Formula  Space group  Case  Functional  Remark  Result
Ba2Ca3Sn2Ge3Pd5  Pnma  -  ML-DFT (r2SCAN)  -  free-carrier plasma frequency 2.5 eV
Sc<sub>5</sub>Fe<sub>2</sub>Ge<sub>4</sub>B  C2/m  v<sub>Sc</sub><sup>0</sup>, Sc-rich conditions  ML-DFT (r2SCAN)  -  ΔE<sub>f</sub> 3.4 eV
Ba2SrTa2Ru2O13  P213  -  ML-DFT (r2SCAN)  -  estimated band gap 1.1 eV
amorphous germanium-tellurium-selenium (9 at.% Ge, 60 at.% Te and 31 at.% Se)  -  -  ML-r²SCAN+rVV10  a learned potential made the glass  energy of formation ΔE<sub>f</sub> 0.0 eV atom⁻¹
V8Co  I4/mmm  -  ML-DFT (r2SCAN)  -  free-carrier plasma frequency 4.9 eV
Fd-3m YNi2(111) on I-42d CuGaSe2(110)  -  -  ML-r²SCAN+rVV10 with HSE06 band edges  this method failed a lab check  Schottky barrier Φ<sub>n</sub> 0.4 eV
amorphous silicon-arsenic-tellurium-selenium (15 at.% Si, 20 at.% As, 26 at.% Te and 39 at.% Se)  -  -  ML-DFT (r2SCAN)  a learned potential made the glass  static dielectric constant ε<sub>0</sub> 11
K<sub>2</sub>Bi<sub>2</sub>S  Pnma  -  ML-HSEsol  -  estimated band gap 0.9 eV
6H-SiC (000-1) contacted by LaIr<sub>5</sub>  -  -  ML-DFT (r2SCAN)  -  interface energy 0.0 J/m²
CaCu<sub>4</sub>O<sub>3</sub>  Ima2  -  ML-DFT (r2SCAN)  -  static relative permittivity 11
Mn<sub>2</sub>WN<sub>3</sub>  Cm  -  ML-B3LYP  -  static relative permittivity 18
interface between crystalline Ag<sub>3</sub>Ti and a-HfO<sub>2</sub>, with 4.5 O/nm² at the interface  -  -  ML-DFT (r2SCAN)  a learned potential made the glass  unrelaxed interfacial separation energy per unit area 3.6 J/m²